The following values are all machine-learning estimates of the named functional's results, rather than calculations or measurements. Some random noise has been added.

The estimated r2SCAN+rVV10 functional places the relaxed separation work for a layer of Bi(0001) on a substrate of Ti2N(111) (anti-rutile structure) with 2.3 H atoms per square nanometre sandwiched between them (remark: this method has passed no lab check, and failed one on pairs that react) at 0.8 J/m².
For reference, the estimated r2SCAN work of adhesion (energy per area to part the interface into relaxed surfaces, leaving the impurity where the energy is lower) for a layer of Ag(111) on a substrate of rutile-type OsO2(101) with 8.2 atoms/nm² of B sandwiched between them (remark: not checked against measurements) is 0.55 J/m2.
Based on estimated r2SCAN+rVV10, the relaxed separation work for the Ag(111)/Ca-ended orthorhombic perovskite-type CaSnO3(010) interface after the addition of 7.5e14 atoms/cm² of F (remark: this method failed a lab check: a work of adhesion's change between two substrates) is estimated at 1.3 J/m2.
Density functional theory with estimated r2SCAN puts the best-site segregation energy (interface minus semiconductor interior) for a single Au interstitial at the interface between Mo3Si and Si(111) (remark: an idealized interface) at -1.3 eV.
The estimated HSE06 neutral-interstitial binding energy for a vacancy whose nearest neighbours include two Zn in germanium with the Ag interstitial attached is 3.19 eV.
[estimated HSE06] The pair binding strength (energy by which the neutral pair lies below its separate neutral constituents) for substitutional Sc and the Ge-on-Si substitution in adjacent positions in the Si lattice is 0.2 eV.
The estimated r2SCAN+rVV10 work of separation (relaxed separated slabs minus the joined interface, per unit area, with the impurity on its preferred side) for the Ru(0001)/RuO2(101) (rutile structure) interface after the addition of a sheet density of 3.1e14 C atoms per cm² (remark: this method has passed no lab check, and failed one on pairs that react) is 2.74 J/m².
Note on a substitutional Fe atom in the first coordination shell of one Au atom in place of a host Ge atom in Ge: pairing energy (isolated neutral defects minus neutral pair, positive if bound) with estimated HSE06 is 0.2 eV.
Q: What is the estimated HSE06 neutral complex binding energy for the V_Si defect as a nearest neighbour of Br at a site normally held by C in 4H-SiC? A: about 6.9 eV.
For a single Re atom replacing Zr adjacent to Cu occupying one Zr site in HfZrO4, the estimated HSE06 pair dissociation energy (energy needed to split the neutral pair into isolated neutral defects) is 1.79 eV.
In the case of Pt3Sn(111) on rutile-type MgF2(101) with a sheet density of 5.9e14 F atoms per cm² where the two meet (remark: not checked against measurements), the work of separation after relaxation from estimated r2SCAN is about 0.9 J/m2.
At the estimated HSE06 level, the trapping energy (energy released when the neutral cluster binds one more neutral interstitial) for one Zn atom in an interstitial position attached to a vacancy with two Be on neighbouring lattice sites in germanium is 3.5 eV.
The estimated HSE06 functional places the total vacancy-dopant binding energy for a single Al3SnV defect in germanium (remark: all defects neutral) at 2.1 eV.
Note on substitutional N at the plane of contact between NbB2 and Si(110) (remark: an idealized interface): minimum segregation energy (interface minus semiconductor interior, at the most favourable site) with estimated r2SCAN is -2.4 eV.
Modelling an overlayer of TiN(001) on HfC(001) (rock salt structure) with an amount of Mn equivalent to 0.50 ML at the buried interface (remark: this method has passed no lab check, and failed one on pairs that react) with estimated r2SCAN+rVV10, one finds that the interfacial work of separation (both surfaces relaxed, impurity retained by the one that binds it more strongly) is 4.0 J/m2.
Based on estimated r2SCAN+rVV10, the relaxed film-substrate work of separation for Hf-ended orthorhombic perovskite-type SrHfO3(101) coated with In(101), with Al at 1.21 monolayer coverage at the boundary (remark: this method failed a lab check: a work of adhesion's change between two substrates) is estimated at 1.4 J/m².
System: the 1NN complex of an extra Sc atom between lattice sites with one Sc atom in place of a host Al atom in α-Al2O3; functional: estimated HSE06; binding energy (drop in energy from two distant neutral defects to one neutral pair): about 1.37 eV.
The short answer is that the estimated HSE06 pairwise binding energy for a complex of a single Hf atom replacing Ge and one Fe atom in place of a host Ge atom at nearest-neighbour separation in GeO2 (P3121) (remark: all defects neutral) is 1.14 eV.
